Zr6GaCu8Sb3 in I4/mmm, no. 139
functional: ML-r2SCAN meta-GGA
phonon-limited resistivity at 300 K: 51 μΩ cm

LiY2Au in P63/mmc, no. 194
functional: ML-GGA-PBEsol
phonon-limited resistivity at 300 K: 82 μΩ cm

YbHgSb in P63/mmc, no. 194
functional: ML-r2SCAN meta-GGA
phonon-limited resistivity at 300 K: 64 μΩ cm

Ho3Tm4Al3S12 in Pmna, no. 53
functional: ML-r2SCAN meta-GGA
phonon-limited resistivity at 300 K: 69 μΩ cm

HfMn2 in Fd-3m, no. 227
functional: ML-PBEsol+SOC
phonon-limited resistivity at 300 K: 68 μΩ cm

Sc9Re12Ru8N6 in P312
functional: ML-PBEsol+SOC
phonon-limited resistivity at 300 K: 100 μΩ cm

ZrTiN in Cmmm, no. 65
functional: ML-r2SCAN meta-GGA
phonon-limited resistivity at 300 K: 28.9 μΩ cm

Re2ZrO in Cc
functional: ML-r2SCAN meta-GGA
phonon-limited resistivity at 300 K: 87 μΩ cm

V5Mn4C2 in I4/mmm, no. 139
functional: ML-r2SCAN meta-GGA
phonon-limited resistivity at 300 K: 45.0 μΩ cm

LaTi7N8 in Fm-3m, no. 225
functional: ML-r2SCAN meta-GGA
phonon-limited resistivity at 300 K: 44.0 μΩ cm

YFeZnGe2 in P3m1, no. 156
functional: ML-r2SCAN meta-GGA
phonon-limited resistivity at 300 K: 70 μΩ cm

MgAgIn2 in P4/mmm, no. 123
functional: ML-r2SCAN meta-GGA
phonon-limited resistivity at 300 K: 7.6 μΩ cm

Ca3La4Sb3Ir2O21 in P2/m, no. 10
functional: ML-r2SCAN meta-GGA
phonon-limited resistivity at 300 K: 103 μΩ cm

V2CTe2 in Imm2
functional: ML-GGA-PBEsol
phonon-limited resistivity at 300 K: 60 μΩ cm

HfIrCu in Pnma, no. 62
functional: ML-r2SCAN meta-GGA
phonon-limited resistivity at 300 K: 31.9 μΩ cm

SrPd4Zn8 in I4/mmm, no. 139
functional: ML-PBEsol+SOC
phonon-limited resistivity at 300 K: 15.5 μΩ cm